* Na₃BP₂ in No. 14, Ge-on-B substitution, optimal growth conditions for forming the defect: ML-r²SCAN with HSE06 band edges (remark: further charges may be stable) defect formation enthalpy with the Fermi energy at midgap 1.52 eV
* HoAl₅Se₂Br₂Cl₁₂ in No. 4: ML-r²SCAN and r²SCAN+rVV10 static dielectric constant 4.59
* AuGaZrO₄ in No. 15, (221̄) surface plane: ML-r²SCAN γ_surf 0.87 J/m²
* CsH (100) deposited on RbErS₂ (101̄4): ML-r²SCAN+rVV10 with HSE06 band edges (remark: 4f levels left out) valence band lineup (film measured from the substrate) -0.11 eV